Estimated by a model fitted to DFT

At the estimated r2SCAN+rVV10 level, P-3m1 HfTe2(0001) on I4/mmm Bi2O2Te(101) (remark: this method failed a lab check: work of separation) shows a W_sep of 0.3 J/m².
According to estimated r2SCAN+rVV10, Pm-3m FeNi3(110) on I4/mmm Sr4As2O(101) (remark: this method failed a lab check: work of separation) has a W_sep of 1.5 J/m².
At the estimated r2SCAN+rVV10 level, Zr3Te(110) [I-4] with a FeRh(100) [Pm-3m] overlayer shows a W_sep of 4.1 J/m².
At the estimated r2SCAN+rVV10 level, P6/mmm LaCu2(0001) on Pnma Pt3Ge2(001) shows a W_sep of 2.4 J/m².
At the estimated r2SCAN+rVV10 level, IrGe4(0001) [P3_121] with a Co2Al9(101) [P2_1/c] overlayer shows a W_sep of 2.7 J/m².
At the estimated r2SCAN+rVV10 level, Fm-3m ScSb(100) on R-3c Al2O3(0001) (remark: this method failed a lab check: work of separation) shows a W_sep of 1.1 J/m².
At the estimated r2SCAN+rVV10 level, Fm-3m LaMg3(100) on Pnma Ca2Si(001) (remark: this method failed a lab check: work of separation) shows a W_sep of 1.2 J/m².
According to estimated r2SCAN+rVV10, CdSe(10-10) [P6_3mc] with a Bi(01-12) [R-3m] overlayer (remark: this method failed a lab check: work of separation) has a W_sep of 0.4 J/m².
At the estimated r2SCAN+rVV10 level, Hf2S(10-10) [P6_3/mmc] with a ZrPtGe(101) [Pnma] overlayer shows a W_sep of 2.7 J/m².
According to estimated r2SCAN+rVV10, Li(111) [Im-3m] with a NiSi(001) [Pnma] overlayer has a W_sep of 2.5 J/m².
According to estimated r2SCAN+rVV10, rock salt-type VN(001) covered by Rh(001) (remark: this method has passed no lab check, and failed one on pairs that react) has a W_sep of 2.9 J/m².
At the estimated r2SCAN+rVV10 level, rhombohedral perovskite-type LaAlO3(10−10) covered by Tl(0001) (remark: this method failed a lab check: a work of adhesion's change between two substrates) shows a W_sep of 0.5 J/m².